Estimated by a model fitted to DFT

We ran surrogate HSE on a substitutional Lu impurity at the Al site next to a substitutional Mn impurity at the Al site in aluminum nitride and found that its binding energy (positive if they attract) (Lu_Al(0) + Mn_Al(+1) → Lu_Al–Mn_Al(+1)) is 0.19 eV.
When the Be interstitial next to the vanadium interstitial in gallium antimonide is calculated with surrogate HSE, the binding energy (positive if they attract) (between neutral defects) is 0.67 eV.
When a substitutional Cu impurity at the Ga site next to the O self-interstitial in beta-gallium(III) oxide [C2/m, #12] is calculated with surrogate HSE, the binding energy (positive if they attract) (between neutral defects) is 1.04 eV.
We ran ML-estimated HSE on a substitutional N impurity at the O site next to a substitutional Nb impurity at the Zn site in IGZO [P2/m, #10] (ordered mixed crystal) and found that its binding energy (positive if they attract) (N_O(-1) + Nb_Zn(+3) → N_O–Nb_Zn(+2)) is 1.87 eV.
When a Zn substitutional next to the N interstitial in germanium is calculated with estimated HSE, the binding energy (positive if they attract) (Fermi level at the conduction band's bottom) is 0.4 eV.
When a substitutional Hf impurity at the Si site next to a substitutional Y impurity at the Si site in beta-silicon nitride [P6_3/m, #176] is calculated with ML-HSE, the binding energy (positive if they attract) (Hf_Si(0) + Y_Si(+1) → Hf_Si–Y_Si(+1)) is 0.39 eV.
We ran surrogate HSE on Ge on Si's site next to interstitial vanadium (V, which isn't a vacancy) in 4H-SiC [P63mc] and found that its binding energy (positive if they attract) (Ge_Si(0) + vanadium_i(+2) → Ge_Si–vanadium_i(+2)) is 0 eV.
We ran ML-predicted HSE on a substitutional Si impurity at the Ge site next to the Cu interstitial in rutile germania and found that its binding energy (positive if they attract) (Si_Ge(0) + Cu_i(+1) → Si_Ge–Cu_i(+1)) is 0.21 eV.
We ran ML-predicted HSE on Cd on Zr's site next to Si on Hf's site in HfZrO4 [Pc] (an ordered alloy) and found that its binding energy (positive if they attract) (Cd_Zr(-1) + Si_Hf(+1) → Cd_Zr–Si_Hf(0)) is 0.95 eV.
We ran surrogate HSE on a substitutional F impurity at the O site next to the Cu interstitial in m-hafnia and found that its binding energy (positive if they attract) (between neutral defects) is 1.45 eV.
When an O-on-Al antisite defect next to a substitutional P impurity at the Al site in alpha-aluminum oxide [R-3c, #167] is calculated with ML-predicted HSE, the binding energy (positive if they attract) (O_Al(-1) + P_Al(+2) → O_Al–P_Al(+1)) is 2.22 eV.
We ran ML-estimated HSE on a substitutional As impurity at the O site next to the H interstitial in α-quartz silica and found that its binding energy (positive if they attract) (As_O(0) + H_i(+1) → As_O–H_i(+1)) is 1.06 eV.
When a substitutional Hf impurity at the Zr site next to a substitutional In impurity at the Zr site in m-zirconium dioxide is calculated with ML-predicted HSE, the binding energy (positive if they attract) (between neutral defects) is -0.02 eV.
We ran ML-predicted HSE on a substitutional Ag impurity at the Si site next to a substitutional Sb impurity at the Si site in zinc blende Si0.5Ge0.5 (ordered mixed crystal) and found that its binding energy (positive if they attract) (Fermi level at mid-gap) is 0.3 eV.
When Cu on Si's site next to Sn on Si's site in HfSiO4 [I41/amd] is calculated with estimated HSE, the binding energy (positive if they attract) (Cu_Si(0) + Sn_Si(0) → Cu_Si–Sn_Si(0)) is 0.21 eV.
We ran ML-HSE on the C self-interstitial next to the Li interstitial in cubic diamond (carbon) and found that its binding energy (positive if they attract) (C_i(-1) + Li_i(0) → C_i–Li_i(-1)) is 5.38 eV.
When a substitutional Y impurity at the Mo site next to a substitutional Y impurity at the Mo site in molybdenite (molybdenum disulphide) [P6_3/mmc, #194] is calculated with surrogate HSE, the binding energy (positive if they attract) (Y_Mo(-2) + Y_Mo(-1) → Y_Mo–Y_Mo(-3)) is -0.55 eV.
We ran ML-estimated HSE on Al on Si's site next to interstitial vanadium (V, which isn't a vacancy) in diamond cubic Si [Fd-3m] and found that its binding energy (positive if they attract) (Al_Si(-1) + vanadium_i(+2) → Al_Si–vanadium_i(+1)) is 1.17 eV.
We ran ML-HSE on Ge on La's site next to Na on La's site in hexagonal La2O3 [P-3m1] and found that its binding energy (positive if they attract) (Ge_La(+1) + Na_La(-2) → Ge_La–Na_La(-1)) is 0.48 eV.
When a substitutional Al impurity at the Sn site next to the Cl interstitial in tetragonal rutile tin dioxide is calculated with ML-predicted HSE, the binding energy (positive if they attract) (Al_Sn(0) + Cl_i(+2) → Al_Sn–Cl_i(+2)) is 1.26 eV.
We ran estimated HSE on a substitutional As impurity at the In site next to a substitutional N impurity at the O site in bixbyite indium(III) oxide [Ia-3, #206] and found that its binding energy (positive if they attract) (As_In(+2) + N_O(+2) → As_In–N_O(+4)) is -0.08 eV.
When a substitutional N impurity at the Se site next to a substitutional Sn impurity at the W site in 2H-tungsten diselenide is calculated with surrogate HSE, the binding energy (positive if they attract) (N_Se(0) + Sn_W(-1) → N_Se–Sn_W(-1)) is 0.37 eV.
When a substitutional Ti impurity at the Ga site next to the Be interstitial in gallium nitride is calculated with estimated HSE, the binding energy (positive if they attract) (Ti_Ga(0) + Be_i(+2) + e⁻ → Ti_Ga–Be_i(+1)) is 0.68 eV.
We ran surrogate HSE on a substitutional O impurity at the P site next to a substitutional W impurity at the Ga site in gallium phosphide and found that its binding energy (positive if they attract) (O_P(-1) + W_Ga(-1) → O_P–W_Ga(-2)) is 0.77 eV.